Estimates, from a fitted model

ML-estimated Debye temperature Θ_D [kelvin]
BaRu₁.₀₄Ge₂.₉₆ (space group I4/mmm, No. 139), 262
Ni₆.₄₂Mo₆.₅₈, 459
Cu₂CeAs₂, 261
O₉S₄, 195
LuGa₂.₉₅Pt₀.₀₅, 258
LaNi2P0.2Ge1.8, 316
LiNi₂Se₂, 236
SnIrHf, 247
Ru₂BaO₆, 312
SrCs₄Ge₃Se₉, 142
Pd₂NbSb, 186
Cu₂HfGd₂Si₆, 393
Pd₈GeSi₇, 348
Pd₂CuY, 298
Mn2.66Rh4.75Yb0.25B2, 363
SrAg2Sb2, 177